Output of a DFT surrogate for possibly hypothetical materials (not simulated directly)

Calculations on amorphous Si83H9C8 at 2.645 g/cm³ with ML-r2SCAN+rVV10 (remark: a learned potential made the glass) yield an energy of formation from the elements of 0.27 eV atom⁻¹.
Calculations on amorphous Zr58Hf34Si8 oxynitride with 41% N with ML-r2SCAN+rVV10 (remark: a learned potential made the glass) yield an energy of formation from the elements of -2.77 eV atom⁻¹.
With ML-r2SCAN+rVV10, we obtain for a-Ga2O3-SiO2-ZnO (38.9 mol% Ga2O3 and 5.6 mol% ZnO, balance SiO2) (remark: a learned potential made the glass) an energy of formation from the elements of -2.37 eV atom⁻¹.
Calculations on Cu17Ti83 metallic glass (density 1.993 g/cm³) with ML-r2SCAN+rVV10 (remark: a learned potential made the glass) yield an energy of formation from the elements of 0.15 eV atom⁻¹.
Calculations on a-La0.77In0.12W0.11O1.665 with ML-r2SCAN+rVV10 (remark: a learned potential made the glass) yield an energy of formation from the elements of -3.33 eV atom⁻¹.
Calculations on Al9In24Sn67 metallic glass with ML-r2SCAN+rVV10 (remark: a learned potential made the glass) yield an energy of formation from the elements of 0.08 eV atom⁻¹.
With ML-r2SCAN+rVV10, we obtain for a-In11Mg34S55 (remark: a learned potential made the glass) an energy of formation from the elements of -1.29 eV atom⁻¹.
Calculations on amorphous H52Al29B19 oxynitride with 41% N with ML-r2SCAN+rVV10 (remark: a learned potential made the glass) yield an energy of formation from the elements of -1.76 eV atom⁻¹.
With ML-r2SCAN+rVV10, we obtain for a-ZrO2-Ta2O5-SiO2 (21.6 mol% SiO2 and 19.8 mol% Ta2O5, balance ZrO2) (remark: a learned potential made the glass) an energy of formation from the elements of -3.29 eV atom⁻¹.
Calculations on a-Al2O3-In2O3-SnO2 (34.7 mol% SnO2 and 27.3 mol% In2O3, balance Al2O3) with ML-r2SCAN+rVV10 (remark: a learned potential made the glass) yield an energy of formation from the elements of -2.39 eV atom⁻¹.
With ML-r2SCAN+rVV10, we obtain for a-Si0.75H0.19N0.06 (density 2.388 g/cm³) (remark: a learned potential made the glass) an energy of formation from the elements of 0.15 eV atom⁻¹.
With ML-r2SCAN+rVV10, we obtain for amorphous Na2O/In2O3-doped ZnO (12.8 mol% Na2O and 9.1 mol% In2O3) (remark: a learned potential made the glass) an energy of formation from the elements of -1.61 eV atom⁻¹.
Calculations on a-In2O3-Al2O3-ZnO-Ga2O3 (26.1 mol% ZnO, 19.1 mol% Al2O3 and 7 mol% Ga2O3, balance In2O3) with ML-r2SCAN+rVV10 (remark: a learned potential made the glass) yield an energy of formation from the elements of -2.08 eV atom⁻¹.
With ML-r2SCAN+rVV10, we obtain for a-Sc2O3-Bi2O3-Ta2O5 (22 mol% Bi2O3 and 17 mol% Ta2O5, balance Sc2O3) (remark: a learned potential made the glass) an energy of formation from the elements of -3.12 eV atom⁻¹.
Calculations on Al8Mo76Y16 metallic glass with ML-r2SCAN (remark: a learned potential made the glass) yield an energy of formation from the elements of 0.26 eV atom⁻¹.
With ML-r2SCAN+rVV10, we obtain for a-ZrO2-Y2O3-SiO2 (26.7 mol% SiO2 and 16.3 mol% Y2O3, balance ZrO2) (remark: a learned potential made the glass) an energy of formation from the elements of -3.56 eV atom⁻¹.
Calculations on a-Al19As14Te67 with ML-r2SCAN+rVV10 (remark: a learned potential made the glass) yield an energy of formation from the elements of -0.11 eV atom⁻¹.
With ML-r2SCAN+rVV10, we obtain for a-B22N11Ta67 (density 2.588 g/cm³) (remark: a learned potential made the glass) an energy of formation from the elements of -0.19 eV atom⁻¹.
With ML-r2SCAN+rVV10, we obtain for amorphous Zr79Sr15La6 oxide (remark: a learned potential made the glass) an energy of formation from the elements of -3.64 eV atom⁻¹.
Calculations on a-Al2O3-Nb2O5-HfO2 (26.1 mol% HfO2 and 20 mol% Nb2O5, balance Al2O3) with ML-r2SCAN+rVV10 (remark: a learned potential made the glass) yield an energy of formation from the elements of -3.21 eV atom⁻¹.
Calculations on a-SiO2-ZnO-GeO2 (31 mol% ZnO and 14 mol% GeO2, balance SiO2) with ML-r2SCAN+rVV10 (remark: a learned potential made the glass) yield an energy of formation from the elements of -2.44 eV atom⁻¹.
Calculations on a-Ta2O5-La2O3-Nb2O5 (30 mol% La2O3 and 21 mol% Nb2O5, balance Ta2O5) with ML-r2SCAN+rVV10 (remark: a learned potential made the glass) yield an energy of formation from the elements of -3.25 eV atom⁻¹.
With ML-r2SCAN+rVV10, we obtain for a-Ge52Se18Te30 (remark: a learned potential made the glass) an energy of formation from the elements of 0.02 eV atom⁻¹.
Calculations on a-B0.84H0.11N0.05 (density 2.274 g/cm³) with ML-r2SCAN+rVV10 (remark: a learned potential made the glass) yield an energy of formation from the elements of 0.10 eV atom⁻¹.